# Estimates from a network trained on simulations for materials that may not exist (not calculations)

Pt2Ba5Ge in I4/mcm, No. 140, neutral Ba vacancy (VBa), Ba-rich growth conditions | ML-r2SCAN meta-GGA | formation energy 1.05 eV